{"formula": "P-1 In4Sn3O12(001) on Fd-3m Ge(110)", "xc": "ML-r²SCAN+rVV10 with HSE06 band edges", "valence band offset ΔE_v (positive if lower in the substrate) [eV]": -3.2}